rhombohedral LaAlO3(01-12) deposited on Mg2Sn(111) | ML-r²SCAN+rVV10 (remark: this method failed a lab check) | work of separation: 1.43 J m⁻²